According to ML-r2SCAN, Se in Cu at 850 K has a Gibbs energy of GB segregation of -0.78 eV.

According to ML-r2SCAN, Cu alloyed with Tl (T = 400 K) has a Gibbs energy of GB segregation of -0.77 eV.

At the ML-r2SCAN level, Co alloyed with Pd (T = 600 K) shows a Gibbs energy of GB segregation of -0.31 eV.

According to ML-r2SCAN, Ta alloyed with Zr (T = 850 K) has a Gibbs energy of GB segregation of -0.51 eV.

At the ML-r2SCAN level, Ir alloyed with Pb (T = 900 K) shows a Gibbs energy of GB segregation of -1.27 eV.

At the ML-r2SCAN level, Cu alloyed with Re (T = 900 K) shows a Gibbs energy of GB segregation of -0.26 eV.

At the ML-r2SCAN level, C in Al at 900 K shows a Gibbs energy of GB segregation of -0.45 eV.

At the ML-r2SCAN level, Al alloyed with Ir (T = 500 K) shows a Gibbs energy of GB segregation of -0.63 eV.

At the ML-r2SCAN level, Ti in Cu at 750 K shows a Gibbs energy of GB segregation of -0.43 eV.

According to ML-r2SCAN, W alloyed with Fe (T = 500 K) has a Gibbs energy of GB segregation of -0.94 eV.

At the ML-r2SCAN level, Tl in Cu at 500 K shows a Gibbs energy of GB segregation of -0.75 eV.

At the ML-r2SCAN level, Ni alloyed with N (T = 500 K) shows a Gibbs energy of GB segregation of -0.89 eV.

At the ML-r2SCAN level, Rh alloyed with P (T = 550 K) shows a Gibbs energy of GB segregation of -1.49 eV.

According to ML-r2SCAN, Hf in Pd at 500 K has a Gibbs energy of GB segregation of -0.03 eV.

According to ML-r2SCAN, Ag alloyed with Se (T = 600 K) has a Gibbs energy of GB segregation of -0.32 eV.

At the ML-r2SCAN level, Mo alloyed with Mn (T = 750 K) shows a Gibbs energy of GB segregation of -0.38 eV.